Predictions of a model fitted to DFT for possibly hypothetical materials (not first-principles results):

[ML-DFT (r2SCAN)] Pt5Ru4Au (P4/mmm): electrical resistivity times electron mean free path (ρ·λ) for transport along the best axis = 5.2 ×10⁻¹⁶ Ω m²
[ML-DFT (r2SCAN)] tetragonal As5CaCo4Mo3Sc (P4mm): electrical resistivity times electron mean free path (ρ·λ) for transport along the best axis = 20 ×10⁻¹⁶ Ω m²
[ML-DFT (r2SCAN)] tetragonal Ru3Sc2Sn2 (I4/mmm): electrical resistivity times electron mean free path (ρ·λ) for transport along the best axis = 30 ×10⁻¹⁶ Ω m²
[ML-DFT (r2SCAN)] trigonal Ag3Li17Sn6 (P31m): electrical resistivity times electron mean free path (ρ·λ) for transport along the best axis = 21 ×10⁻¹⁶ Ω m²
[ML-DFT (r2SCAN)] orthorhombic Ni2RhTi18W3 (Imm2): electrical resistivity times electron mean free path (ρ·λ) for transport along the best axis = 18 ×10⁻¹⁶ Ω m²
[ML-DFT (r2SCAN)] SrLu2As (R-3m): electrical resistivity times electron mean free path (ρ·λ) for transport along the best axis = 30 ×10⁻¹⁶ Ω m²
[ML-DFT (r2SCAN)] orthorhombic Cu6RhTi5 (Immm): electrical resistivity times electron mean free path (ρ·λ) for transport along the best axis = 15 ×10⁻¹⁶ Ω m²
[ML-DFT (r2SCAN)] VNiSi (Pnma): electrical resistivity times electron mean free path (ρ·λ) for transport along the best axis = 98 ×10⁻¹⁶ Ω m²
[ML-DFT (r2SCAN)] Dy5Al3 (P63/mcm): electrical resistivity times electron mean free path (ρ·λ) for transport along the best axis = 22 ×10⁻¹⁶ Ω m²
[ML-DFT (r2SCAN)] HfMg3TiNb (Cmm2): electrical resistivity times electron mean free path (ρ·λ) for transport along the best axis = 15 ×10⁻¹⁶ Ω m²
[ML-DFT (r2SCAN)] tetragonal AuFe12Sn3 (P4/mmm): electrical resistivity times electron mean free path (ρ·λ) for transport along the best axis = 12 ×10⁻¹⁶ Ω m²
[ML-DFT (r2SCAN)] orthorhombic BeCuRhSe3 (Cmcm): electrical resistivity times electron mean free path (ρ·λ) for transport along the best axis = 28 ×10⁻¹⁶ Ω m²
[ML-DFT (r2SCAN)] tetragonal Ni15Si4Y (P4/mmm): electrical resistivity times electron mean free path (ρ·λ) for transport along the best axis = 22 ×10⁻¹⁶ Ω m²
[ML-DFT (r2SCAN)] tetragonal FeLaPd12Zn4 (P4/mmm): electrical resistivity times electron mean free path (ρ·λ) for transport along the best axis = 18 ×10⁻¹⁶ Ω m²
[ML-r2SCAN+rVV10] monoclinic FSrV (P21/m): electrical resistivity times electron mean free path (ρ·λ) for transport along the best axis = 25 ×10⁻¹⁶ Ω m²
[ML-DFT (r2SCAN)] SbHg3 (P63/mmc): electrical resistivity times electron mean free path (ρ·λ) for transport along the best axis = 15 ×10⁻¹⁶ Ω m²
[ML-DFT (r2SCAN)] Sr2Pd4SnSb3 (P-4m2): electrical resistivity times electron mean free path (ρ·λ) for transport along the best axis = 13 ×10⁻¹⁶ Ω m²
[ML-DFT (r2SCAN)] Nb4Ru5Al4 (I4/m): electrical resistivity times electron mean free path (ρ·λ) for transport along the best axis = 20 ×10⁻¹⁶ Ω m²
[ML-DFT (r2SCAN)] Sr14In21Sn23Pd5Au7 (I-4m2): electrical resistivity times electron mean free path (ρ·λ) for transport along the best axis = 24 ×10⁻¹⁶ Ω m²
[ML-DFT (r2SCAN)] YCuMg3 (Pm): electrical resistivity times electron mean free path (ρ·λ) for transport along the best axis = 13 ×10⁻¹⁶ Ω m²
[ML-r2SCAN+rVV10] tetragonal Bi5Sb4Te (I4/m): electrical resistivity times electron mean free path (ρ·λ) for transport along the best axis = 12 ×10⁻¹⁶ Ω m²
[ML-DFT (r2SCAN)] orthorhombic CrIn3Ir2Rh6Tl9 (Fdd2): electrical resistivity times electron mean free path (ρ·λ) for transport along the best axis = 26 ×10⁻¹⁶ Ω m²
[ML-DFT (r2SCAN)] tetragonal Ga3GeNiY (I4mm): electrical resistivity times electron mean free path (ρ·λ) for transport along the best axis = 14 ×10⁻¹⁶ Ω m²
[ML-DFT (r2SCAN)] triclinic Cu2Mn6V (P1): electrical resistivity times electron mean free path (ρ·λ) for transport along the best axis = 18 ×10⁻¹⁶ Ω m²
[ML-DFT (r2SCAN)] Sr3Al8 (Immm): electrical resistivity times electron mean free path (ρ·λ) for transport along the best axis = 16 ×10⁻¹⁶ Ω m²
[ML-DFT (r2SCAN)] rhombohedral AlAs3BiGa2Te4 (R-3): electrical resistivity times electron mean free path (ρ·λ) for transport along the best axis = 43 ×10⁻¹⁶ Ω m²
[ML-DFT (r2SCAN)] orthorhombic AuBaZn2 (Cmcm): electrical resistivity times electron mean free path (ρ·λ) for transport along the best axis = 14 ×10⁻¹⁶ Ω m²
[ML-DFT (r2SCAN)] tetragonal HfNb2Sc (P4/mmm): electrical resistivity times electron mean free path (ρ·λ) for transport along the best axis = 7 ×10⁻¹⁶ Ω m²
[ML-DFT (r2SCAN)] monoclinic O6Pb2RuZn (C2): electrical resistivity times electron mean free path (ρ·λ) for transport along the best axis = 153 ×10⁻¹⁶ Ω m²
[ML-DFT (r2SCAN)] trigonal BaGe2MgZn2 (P-3m1): electrical resistivity times electron mean free path (ρ·λ) for transport along the best axis = 44 ×10⁻¹⁶ Ω m²
[ML-DFT (r2SCAN)] hexagonal Au3BeCu8 (P63/mmc): electrical resistivity times electron mean free path (ρ·λ) for transport along the best axis = 10 ×10⁻¹⁶ Ω m²
[ML-DFT (r2SCAN)] triclinic Au3CuFe2V12 (P-1): electrical resistivity times electron mean free path (ρ·λ) for transport along the best axis = 17 ×10⁻¹⁶ Ω m²